{"formula": "Cs2SiTe4", "sg": "Pnma", "case": "(101) surface", "xc": "ML-r2SCAN+rVV10", "IP [eV]": 4.05}
{"formula": "triclinic N10H17", "sg": "P-1, No. 2", "case": "(111) facet", "xc": "ML-r2SCAN+rVV10", "IP [eV]": 4.34}
{"formula": "trigonal Ga4Bi2O9", "sg": "P-3c1, No. 165", "case": "(0001) facet", "xc": "ML-r2SCAN+U", "IP [eV]": 4.87}
{"formula": "tetragonal NaMg4Nb3O12", "sg": "I-42d, No. 122", "case": "(102) facet", "xc": "ML-DFT (r2SCAN)", "IP [eV]": 6.31}
{"formula": "orthorhombic InSbO3", "sg": "Pnma, No. 62", "case": "(121) facet", "xc": "ML-DFT (r2SCAN)", "IP [eV]": 5.95}
{"formula": "triclinic C17H15BrO3", "sg": "P-1, No. 2", "case": "(111) facet", "xc": "ML-r2SCAN+rVV10", "IP [eV]": 5.51}
{"formula": "tetragonal ZnIn2GeP4", "sg": "I-42m, No. 121", "case": "(001) facet", "xc": "ML-r2SCAN+rVV10", "IP [eV]": 5.09}
{"formula": "monoclinic C7H9BrCuN", "sg": "C2/c, No. 15", "case": "(111) facet", "xc": "ML-DFT (r2SCAN)", "IP [eV]": 4.39}
{"formula": "rhombohedral CdAlAsTe", "sg": "R3m, No. 160", "case": "(11-20) facet", "xc": "ML-DFT (r2SCAN)", "IP [eV]": 5.42}
{"formula": "monoclinic Ra3Ga3Sb5", "sg": "C2/c, No. 15", "case": "(111) facet", "xc": "ML-DFT (r2SCAN)", "IP [eV]": 3.51}
{"formula": "Rb3Ca2TaO6", "sg": "C2/m", "case": "(10-1) surface", "xc": "ML-DFT (r2SCAN)", "IP [eV]": 3.44}
{"formula": "NiF2", "sg": "P212121", "case": "(100) surface", "xc": "ML-r2SCAN+D4", "IP [eV]": 7.30}
{"formula": "BaSrSi", "sg": "Pnma", "case": "(101) surface", "xc": "ML-DFT (r2SCAN)", "IP [eV]": 2.22}
{"formula": "NaCaBiMoO6", "sg": "P21", "case": "(20-1) surface", "xc": "ML-DFT (r2SCAN)", "IP [eV]": 5.40}
{"formula": "Ga4V2O11", "sg": "R32", "case": "(21-31) surface", "xc": "ML-r2SCAN+U", "IP [eV]": 7.68}
{"formula": "triclinic Y2CaNSe2F", "sg": "P-1, No. 2", "case": "(201) facet", "xc": "ML-DFT (r2SCAN)", "IP [eV]": 4.84}
{"formula": "monoclinic Sr3OTe2", "sg": "C2/c, No. 15", "case": "(010) facet", "xc": "ML-DFT (r2SCAN)", "IP [eV]": 4.25}
{"formula": "tetragonal PbLa2ZnS5", "sg": "I4/mcm, No. 140", "case": "(110) facet", "xc": "ML-r2SCAN+rVV10", "IP [eV]": 5.25}
{"formula": "rhombohedral FeTeO3", "sg": "R-3, No. 148", "case": "(0001) facet", "xc": "ML-r2SCAN+U", "IP [eV]": 4.42}
{"formula": "monoclinic ZnAl2Se2S2", "sg": "C2, No. 5", "case": "(100) facet", "xc": "ML-DFT (r2SCAN)", "IP [eV]": 6.27}
{"formula": "trigonal KAgSc2O4", "sg": "P-3m1, No. 164", "case": "(01-12) facet", "xc": "ML-r2SCAN+rVV10", "IP [eV]": 4.42}
{"formula": "K2TlVTe4", "sg": "I-42m", "case": "(110) surface", "xc": "ML-r2SCAN+rVV10", "IP [eV]": 4.13}
{"formula": "ZnSiAs2", "sg": "I-42d", "case": "(110) surface", "xc": "ML-DFT (r2SCAN)", "IP [eV]": 5.37}
{"formula": "monoclinic Ca2YNbO6", "sg": "P21/c, No. 14", "case": "(010) facet", "xc": "ML-DFT (r2SCAN)", "IP [eV]": 6.03}
{"formula": "orthorhombic BiAlSe", "sg": "Pnma, No. 62", "case": "(001) facet", "xc": "ML-r2SCAN+rVV10", "IP [eV]": 5.30}
{"formula": "orthorhombic KTmHgS3", "sg": "Cmcm, No. 63", "case": "(011) facet", "xc": "ML-DFT (r2SCAN)", "remark": "4f levels left out", "IP [eV]": 5.48}
{"formula": "Na3AsSe4", "sg": "Pmn21", "case": "(010) surface", "xc": "ML-DFT (r2SCAN)", "IP [eV]": 5.07}
{"formula": "monoclinic sodium aluminium diphosphate", "sg": "P21/c, No. 14", "case": "(011) facet", "xc": "ML-r2SCAN+D4", "IP [eV]": 7.07}
{"formula": "cubic ordered Mg0.25Hg0.75S", "sg": "P-43m, No. 215", "case": "(110) facet", "xc": "ML-DFT (r2SCAN)", "IP [eV]": 6.13}
{"formula": "monoclinic Ba3V2NiO9", "sg": "P21/m, No. 11", "case": "(10-3) facet", "xc": "ML-DFT (r2SCAN)", "IP [eV]": 5.37}
{"formula": "tetragonal silicon dioxide", "sg": "I-42d, No. 122", "case": "(110) facet", "xc": "ML-DFT (r2SCAN)", "IP [eV]": 8.62}
{"formula": "tetragonal lead diselenide", "sg": "I-42d, No. 122", "case": "(001) facet", "xc": "ML-DFT (r2SCAN)", "IP [eV]": 5.09}